Please note that all values here are machine-learned estimates of the indicated method's results, not actual calculations or measurements. Some random noise has been added.

Estimated bulk-to-interface transfer energy (dopant energy at the best interface site minus that in the semiconductor) for a single Sb atom replacing Si at the Zr2Si (relaxed from COD 2310931)/Si(111) interface (remark: an idealized interface) (estimated r2SCAN): -0.9 eV.
For the segregation energy per atom (most stable interface position minus a position inside the semiconductor) of one Mo atom in an interstitial position at an interface site in the Hf3Ge2 (U3Si2 type)/Si(001) stack (remark: an idealized interface), estimated r2SCAN yields -2.51 eV.
The table lists the estimated r2SCAN segregation energy (best interface site versus semiconductor bulk, negative values favour pile-up) for Pt at an interstitial site at the SiGe(001) face beneath a layer of Y2Au (remark: an idealized interface) as about -3.0 eV.
Estimated r2SCAN | one Cl atom in an interstitial position at the junction of Nb3Ga and Ge(110) (remark: an idealized interface) | dopant segregation energy (best interface site relative to the semiconductor interior, negative if the interface is preferred) | about -2.27 eV
Note on the HfRu (relaxed from COD 1538250)/Si(001) interface with the Sn_Si substitutional defect (remark: an idealized interface): interfacial segregation energy with estimated r2SCAN is about -0.3 eV.
Result for one Ge atom in place of a host Si atom at an interface site in the LaH2/Si(111) stack (remark: an idealized interface), estimated r2SCAN level, segregation energy (dopant energy at the best interface site minus that inside the semiconductor): 0.0 eV.
As for interstitial Pd at the Si(111) face beneath a layer of ScNi2Ga (remark: an idealized interface), the segregation energy (dopant energy at the best interface site minus that inside the semiconductor) with estimated r2SCAN comes out at -2.2 eV.
For a system consisting of an extra Pd atom between lattice sites sitting between the Ti film and the Si(001) surface (remark: an idealized interface), the estimated r2SCAN interfacial dopant segregation energy is -2.2 eV.
Note that the estimated r2SCAN interface segregation energy (lowest-energy interface site minus semiconductor bulk site) for amorphous Al2O3 on Si(001) with the Te-on-Si substitution at the interface (remark: an idealized interface; a learned potential made the glass) is -2.4 eV.
With the estimated r2SCAN functional, the dopant segregation energy (positive if the dopant prefers the semiconductor interior to every interface site) for one Ta atom in an interstitial position where YC2 meets Si(110) (remark: an idealized interface) works out to about -2.8 eV.
